These calculated values have been blurred a little, so none is exact

monoclinic hafnium dioxide, Nb–Y complex (Nb_Hf–Y_Hf) by approximate HSE06 hybrid DFT => pair binding energy (Nb_Hf× + Y_Hf′ → (Nb_Hf-Y_Hf)′, positive = bound) 0.25 eV